| crystal | theory | electron barrier [eV] |
|---|---|---|
| Ta(110) on HfGeO$_4$(001) | ML-r2SCAN+rVV10 with HSE06 band edges | 1.85 |
| V(110) on GeO2(101) (rutile structure) | ML-r2SCAN+rVV10 with HSE06 band edges | 0.37 |
| Cu(111) on rutile-structured SiO$_2$(100) | ML-r2SCAN+rVV10 with HSE06 band edges | 2.47 |
| Cd(0001) on WO3(−101) (monoclinic tungsten trioxide structure) | ML-r2SCAN+rVV10 with HSE06 band edges | 0.09 |